Surrogate-model predictions

{"compound": "Si(111)/Ca4P2O(001)", "method": "surrogate r²SCAN+rVV10", "work of separation [J/m²]": 1.36}
{"compound": "Fm-3m K2O(110) on P-4m2 Si3Ge(112) [diamond structure (110)]", "method": "surrogate r²SCAN+rVV10", "work of separation [J/m²]": 1.75}